Neural-network predictions for known or invented materials (not calculations):

ML-r2SCAN run on Al4 Co1 Ge2 La1 (R-3m) finished: V/N = 19.0 Å³/atom
ML-r2SCAN run on Cu3 S4 Ta1 (Pm) finished: V/N = 19.0 Å³/atom